Output of a DFT surrogate (not simulated directly)

Within ML-HSE06 on a learned potential's paths, B migration by the interstitial mechanism in K2BO2(OH) in Pnma (charge: 2, path: the easiest) is found to have an activation barrier for hopping of 0.54 eV.
Vacancy-mediated Ir self-diffusion in CoIr<sub>2</sub> in Pm-3m (path: the easiest) was studied in ML-r2SCAN on a learned potential's paths, where its activation barrier for hopping equals 2.11 eV.
Vacancy-mediated O self-diffusion in yttrium tantalate in P2/c (ion charge: -2, path: the easiest) was studied in ML-HSE06 on a learned potential's paths, where its activation barrier for hopping equals 0.95 eV.
Within ML-HSE06 on a learned potential's paths, vacancy-mediated Cl self-diffusion in Bi<sub>3</sub>C<sub>2</sub>O<sub>8</sub>Cl in C2/c (ion charge: -1, path: the easiest) is found to have an activation barrier for hopping of 0.99 eV.
In migration by the interstitial mechanism in EuIn2Bi2 in P63/mmc (path: the easiest) was studied in ML-r2SCAN+rVV10 on a learned potential's paths, where its activation barrier for hopping equals 0.31 eV.
Within ML-r2SCAN on a learned potential's paths, Rh migration by the interstitial mechanism in AlRh2 in Pbcm (path: the easiest) is found to have an activation barrier for hopping of 0.48 eV.
Vacancy-mediated Ir self-diffusion in IrPS in P2<sub>1</sub>3 (ion charge: 2, path: the easiest) was studied in ML-HSE06 on a learned potential's paths, where its activation barrier for hopping equals 3.30 eV.
Within ML-r2SCAN on a learned potential's paths, vacancy-mediated Ba self-diffusion in Ba<sub>2</sub>NbB<sub>4</sub>Mo in P-3m1 (path: the easiest) is found to have an activation barrier for hopping of 0.68 eV.